* Pd<sub>3</sub>TaTi<sub>2</sub> in P2<sub>1</sub>2<sub>1</sub>2<sub>1</sub>: ML-r²SCAN stiffness coefficient c<sub>66</sub> 63.1 GPa
* C<sub>3</sub>H<sub>4</sub>N<sub>4</sub> in P-1: ML-r²SCAN+rVV10 shifted to the HSE06 gap refractive index in the long-wavelength limit 1.85
* SnCoTeO<sub>6</sub> in P-31c: ML-r²SCAN+U and HSE06 electronic contribution to the polarizability 12.3 Å³ per formula unit
* Mg4Cu2SnPd in P63/mmc: ML-r²SCAN interband ε<sub>2</sub> at 1 eV 30.3
* Na<sub>2</sub>Ni<sub>3</sub>As<sub>2</sub>O<sub>10</sub>H<sub>2</sub> in C2/m: ML-r²SCAN+U magnon bandwidth 14.5 meV
* YGaSeTe in P-6m2: ML-r²SCAN+rVV10 and r²SCAN maximum piezoelectric energy-harvesting figure of merit (FOM) 0.39 GPa
* AgLi<sub>6</sub>Br<sub>8</sub> in Fm-3m: ML-r²SCAN ρ 3.90 g/cm^3
* Sc6Sb3Se2S in P63/mmc: ML-r²SCAN density of states at the Fermi level 0.516 per eV per atom